Estimates, from a fitted model

# ML-estimated band gap [eV]; ML-estimated bulk modulus [GPa]; ML-estimated room-temperature thermal conductivity [W/(m K)]; ML-estimated mean atomic volume [Å³]
O19PtV6W: 1.70, 55, 2.6, 14.4
B3Ba4GdO10: 5.44, 82, 1.5, 15.2
Ba3O4Tl2: 2.83, 47.7, 1.1, 22
Na3O14Ta5: 4.08, 138, 2.5, 12.2
Yb2Mo2S7: 0.88, 85, 2.9, 19.5
SmFe(SbS4)2: 1.09, 40.6, 1.3, 22
AuEu3S6: 1.21, 65, 1.4, 23
K0.4Ag1.6O: 1.70, 48.5, 1.2, 18.3
Ca2FeRe0.94Os0.06O6: 0.53, 186, 3.1, 11.5
Ti2P1.7As0.3O9 [Cmce]: 3.36, 72, 3.4, 12.7
Gd2MgO6Ru: 0.98, 158, 3.2, 11.7
Ca4Pr2S6Se: 2.73, 60, 1.5, 24
Ga0.832Al0.168As0.44Sb0.56: 0.96, 66, 5.8, 26
CdNd2S4 [I-43d]: 2.41, 73, 1.8, 25
Ce3Ag0.81SnSe0.07S6.93: 1.96, 62, 0.9, 24
Ag6Ge3Ho2Rb6S15: 2.57, 31.4, 0.44, 25